# Predictions of a model fitted to DFT (not calculations)

At the ML-DFT-r2SCAN level, a crystalline TaYN2 gate electrode on a-Al2O3 (remark: a learned potential made the glass) shows a unrelaxed work of separation of 1.73 J/m².

At the ML-DFT-r2SCAN level, an Al3Ni gate electrode on a-ZrO2 (remark: a learned potential made the glass) shows a unrelaxed work of separation of 1.92 J/m².